Machine-learning estimates, not calculations

Pnma PtGe(011) on Fm-3m VN(100) / surrogate r2SCAN+rVV10 / work of separation: 1.4 J/m²
Al-ended Ti₃AlC₂ (0001) (312 MAX type)/Cd (0001) interface / surrogate r2SCAN+rVV10 (remark: this method has passed no lab check, and failed one on pairs that react) / work of separation: 1.5 J/m²
cubic YSe (100) on a cubic ScSb (100) substrate / surrogate r2SCAN+rVV10 / work of separation: 1.4 J/m²
Sr(001) on Sc-ended ScB2(0001) (aluminium diboride structure) / surrogate r2SCAN+rVV10 (remark: this method has passed no lab check, and failed one on pairs that react) / work of separation: 1.3 J/m²